Machine-learning estimates, not calculations

crystal & symmetry & system & theory & result \\
\hline
diamond & - & first-neighbour pair formed by a single C vacancy and B substituting for C & estimated HSE06 & binding energy for B_C(-1) + v_C(+2) → B_C–v_C(+1) 3.79 eV \\
monoclinic HfO2 & P21/c & Br on O's site next to Sn on Hf's site & estimated HSE06 & binding energy with pair and constituents neutral 1.23 eV \\
α-Al2O3 & - & P substituting for O immediately neighbouring S on the O sublattice & estimated HSE06 & binding energy associated with P_O(+1) + S_O(0) → P_O–S_O(+1) 1.37 eV \\
rock-salt MgO & - & Be on Mg's site next to Fe on Mg's site & surrogate HSE06 & charge-neutral pair binding energy 0.33 eV \\
low quartz (SiO2) & - & single C atom replacing O and Nb substituting for Si on neighbouring sites & ML-estimated HSE06 & energy gain upon C_O(-1) + Nb_Si(0) → C_O–Nb_Si(-1) 2.85 eV \\
3C-SiC & - & complex of substitutional Sc on the Si sublattice and an extra, interstitial H atom & ML-HSE06 & binding energy (positive if they attract) (Fermi level at the conduction band's bottom) 0.77 eV \\
zinc-blende GaAs & - & Ta on Ga's site next to interstitial C & surrogate HSE06 & pair binding energy for a Fermi level at the conduction band's bottom 0.89 eV \\
hexagonal GaN & - & Y substituting for Ga in the first coordination shell of one C atom in place of a host N atom & ML-predicted HSE06 & association energy for C_N(-1) + Y_Ga(0) → C_N–Y_Ga(-1) -0.43 eV \\